Estimates, from a fitted model

ML-estimated linear thermal expansion coefficient [10⁻⁶/K]
strontium fluorotitanate is 10.8
Rh6Ge2B is 11.1
Ba3SbBO3 is 14.4
K2Na2Ga10O17 is 11.4
CeP2 is 11.5
Li2Sn3F14 is 26.7
KYb(CrSe4)2 is 16.6
Cr0.9Fe0.1 is 9.3
Ba2MnZn2P2O2 is 14.2
Ba3LaB3O9 is 11.5
Nb1.61Ge2.39 is 10.2
ZrFe2O5 is 9.0
Y2Se3O12 (R-3, no. 148) is 12.5
V5Sn3 is 11.9
Zr6FeS2 is 9.9
InVMoO7 (Pnma) is 7.8
Al4Sn3Se12 is 11.6
La3NC is 8.6
As3F8 is 34.8
Y0.6Al0.4N (P63mc, no. 186) is 7.4
HfSbPd2 is 13.3
SmPt2B2C is 7.9
Mn3.49Y0.01Sb1.6Bi0.4 is 24.8
LiNbN2 (R-3m) is 13.4
Zn0.97Cd0.03S is 6.9
Mn2PHO5 is 10.1
Na0.94V0.27Fe0.73O2 is 12.4
Sc2Ti2O7 is 9.3
TlGe is 20.5
PRh (Pm-3m, no. 221) is 10.0
SrAg2O2 is 15.3
Cu(CN)2 (Pn-3m, no. 224) is 6.7